Rough figures, taken from calculations and perturbed at random

{"formula": "4H-SiC", "case": "Cl_C substitutional defect as a nearest neighbour of one P atom in place of a host Si atom", "xc": "approximate HSE06", "binding energy of the +1 complex [eV]": 0.69}
{"formula": "monoclinic HfO2", "sg": "P21/c", "case": "titanium in place of one hafnium atom beside substitutional aluminum on the hafnium sublattice", "xc": "approximate HSE06", "binding energy (positive if they attract) (Al_Hf(-1) + Ti_Hf(0) → Al_Hf–Ti_Hf(-1)) [eV]": -0.05}
{"formula": "β-Si3N4", "case": "C atom occupying a Si site paired with a Ti atom occupying a Si site", "xc": "approximate HSE06", "fixed-charge binding energy (q = -1) [eV]": 0.51}
{"formula": "monoclinic ZrO2", "sg": "P21/c", "case": "N_O substitution", "xc": "approximate HSE06", "+2/-1 ionization level above the VBM [eV]": 1.84}
{"formula": "hexagonal La2O3", "sg": "P-3m1", "case": "N_O-V_La pair", "xc": "approximate HSE06", "remark": "N_O–v_La(+4) may not be converged", "transition level above valence band (+4/+2) [eV]": 0.96}
{"formula": "α-Al2O3", "sg": "R-3c", "case": "N_O substitution", "xc": "approximate HSE06", "transition level above valence band (0/-1) [eV]": 2.91}
{"formula": "alpha-quartz SiO2", "sg": "P3221", "case": "Al_Si-H_i complex", "xc": "approximate HSE06", "remark": "Al_Si–H_i(-2) is lower with its parts further apart", "binding energy for E_F pinned at the conduction band's bottom [eV]": -0.93}
{"formula": "HfZrO4", "sg": "Pc", "case": "nearest-neighbor pair of a missing hafnium atom and a tungsten atom occupying a hafnium site, an ordered alloy", "xc": "approximate HSE06", "remark": "W_Hf–v_Hf can rearrange into a lower defect; a level of W_Hf–v_Hf may be missing", "position of the -2/-3 level above the VBM [eV]": 3.63}
{"formula": "Y2O3", "sg": "Ia-3", "case": "S on the O site paired with a O vacancy carrying total charge +2, bixbyite", "xc": "approximate r2SCAN", "migration enthalpy (in all three dimensions) [eV]": 2.87}
{"formula": "SnO2", "case": "substitutional La on the Sn sublattice diffusing with a Sn vacancy, q = -5, rutile", "xc": "approximate r2SCAN", "remark": "The guest and the vacancy have formal charges of one sign, so they may repel, and be kept together only by the definition", "diffusion barrier (along [0 0 1]) [eV]": 3.16}
{"formula": "molybdenite (MoS2)", "sg": "P63/mmc", "case": "Ta_Mo substitution beside a nitrogen atom occupying a sulfur site", "xc": "approximate HSE06", "binding energy (positive if they attract) (Fermi level at the valence band's top) [eV]": 0.49}
{"formula": "silicon", "case": "S substituting for Si in the first coordination shell of one Zn atom in place of a host Si atom", "xc": "approximate HSE06", "charge-neutral pair binding energy [eV]": 3.62}
{"formula": "wurtzite ZnO", "case": "N substituting for O paired with a Zn interstitial", "xc": "approximate HSE06", "binding energy (attraction positive) for N_O(-1) + Zn_i(+2) → N_O–Zn_i(+1) [eV]": 1.44}
{"formula": "β-Ga2O3", "sg": "C2/m", "case": "Be in place of one Ga atom", "xc": "approximate HSE06", "ε(+1/0) referenced to the valence band edge [eV]": 0.51}
{"formula": "anatase TiO2", "case": "Br in interstitial configuration in the -1 charge state", "xc": "approximate r2SCAN", "kinetic barrier to long-range diffusion (within the (0 0 1) plane) [eV]": 1.29}
{"formula": "BN", "case": "O in interstitial configuration [-2], hexagonal", "xc": "approximate HSE06", "long-range migration barrier (within the (0 0 1) plane) [eV]": 0.34}
{"formula": "InGaZnO4", "sg": "P2/m", "case": "substitutional Si on the Ga site and interstitial O on neighbouring sites, an ordered alloy", "xc": "approximate HSE06", "energy lowering upon pairing, Si_Ga(+1) + O_i(0) → Si_Ga–O_i(+1) [eV]": 0.08}
{"formula": "CdTe", "case": "vacancy-assisted Cl on Te sites (with V_Te) in the +1 charge state, zinc-blende", "xc": "approximate HSE06", "remark": "The lowest form's or the saddle's largest moves, in the smaller cell and then in HSE06, add up to over 0.8 Å, so HSE06's value is less sure", "kinetic barrier to long-range diffusion (in all three dimensions) [eV]": 1.71}
{"formula": "rhombohedral perovskite LaAlO3", "case": "complex of hafnium substituting for aluminum and hafnium substituting for aluminum", "xc": "approximate HSE06", "binding energy associated with Hf_Al(+1) + Hf_Al(+1) → Hf_Al–Hf_Al(+2) [eV]": -0.35}
{"formula": "wurtzite GaN", "sg": "P63mc", "case": "Be occupying one Ga site next to substitutional Be on the Ga site", "xc": "approximate HSE06", "remark": "the host may rearrange around Be_Ga–Be_Ga(+1)", "+1/-1 transition level relative to the CBM (downward) [eV]": 2.72}